According to ML-r2SCAN meta-GGA, Ca$_2$Pt$_4$Ti$_3$Ge [P$\bar{4}$m2] has a permittivity at 633 nm (ε2) of 17.7.

At the ML-r2SCAN meta-GGA level, La4Re [I4/m] shows a permittivity at 633 nm (ε2) of 24.2.

At the ML-r2SCAN meta-GGA level, La$_2$MgN$_3$ [Immm] shows a permittivity at 633 nm (ε2) of 3.2.

According to ML-r2SCAN meta-GGA, Lu$_3$Zn$_2$Sn [Cmmm] has a permittivity at 633 nm (ε2) of 23.8.

According to ML-r2SCAN meta-GGA, Sc$_4$IrCu$_2$Ga [R$\bar{3}$m] has a permittivity at 633 nm (ε2) of 12.9.

At the ML-r2SCAN meta-GGA level, ScRu2B3 [P4/m] shows a permittivity at 633 nm (ε2) of 23.2.

According to ML-r2SCAN meta-GGA, La$_2$Cu$_7$Mg [P$\bar{4}$m2] has a permittivity at 633 nm (ε2) of 11.1.

According to ML-r2SCAN meta-GGA, Ca$_9$Y$_6$Sc$_{15}$Al$_2$ [C2/m] has a permittivity at 633 nm (ε2) of 13.5.